None of the values below was calculated or measured; each is a machine-learned estimate of what the named method would yield. Some random noise has been added.

What does ML-r2SCAN meta-GGA give for the segregation energy (minimum dopant energy over interface sites minus its energy within the semiconductor) of substitutional Mg in the interfacial region of Mo<sub>3</sub>Ge (A15)/Si(110) (remark: an idealized interface)? about -2.7 eV.
The ML-r2SCAN meta-GGA result for the dopant segregation energy (positive if the dopant prefers the semiconductor interior to every interface site) of the Au (fcc)/Si(110) interface with substitutional Mg (remark: an idealized interface) is about -3.3 eV.
In the ML-r2SCAN meta-GGA description of the Pt interstitial in the interfacial region of a-SiO<sub>2</sub>/SiGe<sub>3</sub>(001) (remark: an idealized interface; a learned potential made the glass), the energy of segregation (dopant at the optimal interface site minus dopant in the semiconductor) is -1.0 eV.
The ML-r2SCAN meta-GGA number for the segregation energy (negative when the best interface site is more stable than a site inside the semiconductor) of B substituting for Si at the junction of Re and SiGe(001) (remark: an idealized interface) is -1.6 eV.
The interfacial segregation energy (energy at the preferred interface site, taking the semiconductor interior as zero) that ML-r2SCAN meta-GGA assigns to the Pt interstitial sitting between the NbIr<sub>3</sub> film and the Ge(001) surface (remark: an idealized interface) is about -1.2 eV.
The ML-r2SCAN meta-GGA data give the segregation energy (energy change on moving the dopant from inside the semiconductor to its most stable interface site) for an extra Au atom between lattice sites at the SiGe(001) face beneath a layer of LaSi (remark: an idealized interface) as -2.6 eV.
For the segregation energy (dopant energy at the best interface site minus that inside the semiconductor) of Ga at a site normally held by Ge at the boundary between Ge(111) and a film of Y<sub>3</sub>Si<sub>5</sub> (remark: an idealized interface), ML-r2SCAN meta-GGA yields -0.11 eV.
Using ML-r2SCAN meta-GGA, we find that the segregation energy per dopant atom for C on a host lattice site placed at the Ni<sub>2</sub>Ge (Co2Si type)-on-Ge(001) interface (remark: an idealized interface) is -1.0 eV.
The interface segregation energy that ML-r2SCAN meta-GGA assigns to the Cu interstitial placed at the ScRh-on-Si(001) interface (remark: an idealized interface) is about -1.4 eV.
With the ML-r2SCAN meta-GGA functional, the segregation energy (final minus initial energy as the dopant leaves the semiconductor interior for the best interface site) for the B_Si substitutional defect located at the Si(110)/Re (hcp) boundary (remark: an idealized interface) works out to about -0.8 eV.
For reference, the ML-r2SCAN meta-GGA interface segregation energy (referenced to the dopant inside the semiconductor, negative if the best interface site attracts it) for Zn substituting for Si at the SiGe(001) face beneath a layer of a-Dy<sub>0.9</sub>Si<sub>0.1</sub>O<sub>1.55</sub> (remark: an idealized interface; a learned potential made the glass) is 0.1 eV.
The segregation energy (dopant energy at the best interface site minus that inside the semiconductor) obtained with ML-r2SCAN meta-GGA for interstitial Co at the interface of Si(001) with an overlayer of NbAu<sub>2</sub> (remark: an idealized interface) is about -0.8 eV.
The dopant segregation energy for a single P atom replacing Si at the plane of contact between VGe<sub>2</sub> (CrSi2 type) and Si(001) (remark: an idealized interface), according to ML-r2SCAN meta-GGA, is -0.9 eV.
The ML-r2SCAN meta-GGA result for the interface segregation energy of one Na atom in an interstitial position at the buried interface of V<sub>3</sub>Si-covered Si(110) (remark: an idealized interface) is about -1.4 eV.
Going by ML-r2SCAN meta-GGA, the segregation energy (final minus initial energy as the dopant leaves the semiconductor interior for the best interface site) for the GdSi<sub>2</sub>/Ge(111) interface with Nb at an interstitial site (remark: an idealized interface) should be about -2.5 eV.
The value we adopt for the ML-r2SCAN meta-GGA segregation energy (dopant energy at the best interface site minus that inside the semiconductor) of an interstitial vanadium atom at the plane of contact between GdSi<sub>2</sub> and Si(110) (remark: an idealized interface) is -2.22 eV.
